A fitted model's guesses for materials that may not exist (not calculations)

According to ML-r²SCAN+rVV10 with HSE06 band edges, the Im$\bar{3}$m vanadium (110)/Cc copper germanium selenide (010) interface (remark: this method failed a lab check) has an electron barrier of -0.2 eV.